These calculated values have been blurred a little, so none is exact

approximate HSE06 predicts that Ti at a Hf site paired with a N_i interstitial in monoclinic HfO2 (P21/c) (remark: Ti_Hf–N_i(-3) can rearrange into a lower defect; Ti_Hf–N_i can rearrange into a lower defect) has a transition level above valence band (-1/-3) of 3.45 eV.
approximate r2SCAN gives Fe(i) in the +3 charge state in hexagonal La2O3 (unpaired electrons: 5) (remark: The lowest form's or the saddle's largest moves, in the smaller cell and then in HSE06, add up to over 0.8 Å, so HSE06's value is less sure) a migration barrier (within the (0 0 1) plane) of 1.05 eV.
approximate HSE06 predicts that the 1NN complex of Ge substituting for Si with Hf occupying one Si site in α-quartz SiO2 has a 0/-1 charge-state transition energy above the VBM of 7.69 eV.
approximate HSE06 gives Ta on the Hf sublattice and a single Sc atom replacing Hf on neighbouring sites in Hf0.5Zr0.5O2 in hafnia's polar orthorhombic form, with Hf and Zr in alternate (001) planes a neutral complex dissociation energy of 3.92 eV.
approximate HSE06 gives Hf on the Al sublattice in the first coordination shell of Ca occupying one Al site in wurtzite AlN a ε(+2/+1) above the valence band maximum of 0.37 eV.
approximate HSE06 gives migration of interstitial Cl in SrTiO3 (I4/mcm) (tetragonal, charge -1) a kinetic barrier to long-range diffusion (in all three dimensions) of 1.75 eV.
approximate HSE06 predicts that a complex of fluorine on the nitrogen site and a hydrogen interstitial in wurtzite GaN has a binding energy (attraction positive) for F_N(+2) + H_i(+1) → F_N–H_i(+3) of -0.9 eV.
approximate HSE06 predicts that Si_i in charge state +4 in β-Ga2O3 (remark: In r2SCAN a form with the displaced host atom further from the guest, or the host further rearranged, lies up to 0.2 eV below the lowest compact form) has a hopping barrier for long-range diffusion (along [0 0 1]) of 1.33 eV.
approximate HSE06 gives a nearest-neighbor pair of carbon at a silicon site and an aluminum atom occupying a silicon site in 4H-SiC a fixed-charge binding energy for Al_Si(-1) + C_Si(0) → Al_Si–C_Si(-1) of 0.25 eV.
approximate HSE06 gives the C_O-F_O pair in bixbyite In2O3 (remark: C_O–F_O(+7) may not be converged; the host may rearrange around C_O–F_O(+5); C_O–F_O(+5) may not be converged) a location of ε(+7/+5) above the valence band edge of 0.42 eV.
approximate HSE06 predicts that the +3 state of interstitial Mn in monoclinic ZrO2 (unpaired electrons: 4) has an activation energy for migration (along [1 0 1]) of 2.43 eV.
approximate HSE06 gives the B_Mg-Na_Mg complex in rock-salt MgO a pair binding energy at total charge +1 of 0.65 eV.
approximate HSE06 predicts that Bi on Ge's site next to a vacancy of Ge in germanium has a binding energy associated with Bi_Ge(+1) + v_Ge(-1) → Bi_Ge–v_Ge(0) of 1.7 eV.
approximate r2SCAN gives diffusing Ti interstitials with charge +2 in InGaAs2 (ordered zinc-blende, unpaired electrons: 2) a long-range migration barrier (within the (0 0 1) plane) of 1.07 eV.
approximate r2SCAN predicts that interstitial Mn atoms [+2] in WSe2 (bulk 2H, unpaired electrons: 5) has a migration barrier (within the (0 0 1) plane) of 1.04 eV.
approximate HSE06 gives Si(i), q = +4 in YF3 (orthorhombic) (remark: 1 of the search's elastic bands or relaxations gave no result, which could hide a lower path) a kinetic barrier to long-range diffusion (along [0 1 0]) of 2.39 eV.
approximate HSE06 gives germanium at an yttrium site paired with hafnium replacing an yttrium atom in cubic Y2O3 (Ia-3) (remark: some electrons of Ge_Y(-2) may be the host's own) an energy gain upon Ge_Y(-2) + Hf_Y(0) → Ge_Y–Hf_Y(-2) of 0.88 eV.
approximate HSE06 predicts that C on As's site next to a vacancy of Al in zinc-blende AlAs (remark: C_As–v_Al(0) can rearrange into a lower defect; C_As–v_Al can rearrange into a lower defect; v_Al can rearrange into a lower defect) has a binding energy (positive if they attract) (between neutral defects) of 0.62 eV.
approximate HSE06 gives substitutional B on the Si site and substitutional B on the Si site side by side in silicon a transition level below conduction band (0/-2) of 1.74 eV.
approximate HSE06 gives the Al_Zn-Li_Zn complex in crystalline InGaZnO4, with Ga and Zn ordered in rows an association energy for Al_Zn(+1) + Li_Zn(0) → Al_Zn–Li_Zn(+1) of 0.51 eV.
approximate HSE06 gives Be on the B site next to a missing N atom in cubic BN a +2/+1 level relative to the VBM of 0.82 eV.
approximate HSE06 gives Hf on Ge's site next to Si on Ge's site in alpha-quartz GeO2 (P3121) a transition level above valence band (+1/0) of 0.36 eV.
approximate HSE06 predicts that arsenic substituting for tellurium next to a phosphorus atom occupying a tellurium site in zinc-blende CdTe (F-43m) has a binding energy for all-neutral constituents of 0.58 eV.
approximate HSE06 predicts that Mg on Zn's site next to a vacancy of Zn in wurtzite ZnO has a ε(0/-1) above the valence band maximum of 0.56 eV.
approximate HSE06 gives B on Ge's site next to interstitial F in zinc-blende SiGe (F-43m) (an ordered alloy) (remark: B_Ge–F_i(0) can rearrange into a lower defect; B_Ge–F_i can rearrange into a lower defect) a ε(0/-2) above the valence band maximum of 1.01 eV.
approximate HSE06 predicts that an O_C substitution next to O in place of one C atom in diamond has a 0/-1 level, VBM-referenced of 4.82 eV.
approximate HSE06 gives substitutional Be on the In sublattice paired with Mg replacing an In atom in zinc-blende InP a complex binding energy, Be_In(-1) + Mg_In(-1) + 2 h⁺ → Be_In–Mg_In(0) of 0.42 eV.
approximate HSE06 gives the 1NN complex of a single Si atom replacing Ga with a vacancy left by a missing Ga atom in zinc-blende GaP (remark: Si_Ga–v_Ga can rearrange into a lower defect) a ε(+1/0) − E_V of 0.6 eV.
approximate HSE06 gives a single O vacancy directly beside a vacant O site in cuprite Cu2O a binding energy with the Fermi level at the valence band's top of -0.43 eV.
approximate r2SCAN gives Si hopping via vacancies in Ru (P63/mmc) (hcp, on Ru's site, paired with a vacancy of Ru) a kinetic barrier to long-range diffusion (in all three dimensions) of 2.04 eV.
approximate HSE06 gives Cr migration by the interstitial mechanism in ZnTe (F-43m) (zinc-blende, charge 0, unpaired electrons: 4) (remark: The search reached its limit of time before it had tried every likely hop, so a lower path is likelier than usual; In r2SCAN, at the highest saddle, a mostly filled level lies 0.15 eV above the host's conduction edge, so with that method's gap the defect may not hold this charge there; The lowest form's or the saddle's largest moves, in the smaller cell and then in HSE06, add up to over 0.8 Å, so HSE06's value is less sure) a rate-limiting migration barrier (in all three dimensions) of 1.17 eV.
approximate r2SCAN predicts that mobile interstitial Mo, q = +1 in ZnSe (F-43m) (zinc-blende, unpaired electrons: 1) (remark: The search reached its limit of time before it had tried every likely hop, so a lower path is likelier than usual; If the spin changes on the way, to 3 unpaired electrons, the barrier in r2SCAN could be as low as 0.98 eV; If the spin changes on the way, to 5 unpaired electrons, the barrier in r2SCAN could be as low as 0.67 eV) has a long-range migration barrier (in all three dimensions) of 1.72 eV.